Calculated results with some random noise added

Formula  System  Theory  Remark  Binding energy (positive if they attract) (W_Hf(+2) + v_Hf(0) → W_Hf–v_Hf(+2)) [eV]
baddeleyite-type HfO2  nearest-neighbour configuration of W occupying one Hf site and the Hf monovacancy  approximate HSE06  W_Hf–v_Hf(+2) can rearrange into a lower defect; the host may rearrange around W_Hf–v_Hf(+2); a lower state of W_Hf–v_Hf(+2) may be missing; W_Hf–v_Hf can rearrange into a lower defect; the host may rearrange around v_Hf(0)  -0.55